Cs2NaTiF6 (space group C2/m, #12) by ML-r²SCAN+U => hole effective mass mp* 46 m_e
MgIn2Si2O8 (space group P2_1/c, #14) by ML-r2SCAN => hole effective mass mp* 7.2 m_e